Machine-learning estimates, not calculations

{"compound": "monoclinic HfO2", "system": "single Sn atom replacing Hf as a nearest neighbour of an extra N atom between lattice sites", "method": "ML-predicted HSE06", "charge-conserving binding energy for Sn_Hf(0) + N_i(+3) → Sn_Hf–N_i(+3) [eV]": 0.56}
{"compound": "zinc-blende GaSb", "system": "S_Sb-Co_i pair", "method": "ML-HSE06", "binding energy (positive if they attract) (S_Sb(+1) + Co_i(+1) → S_Sb–Co_i(+2)) [eV]": -0.11}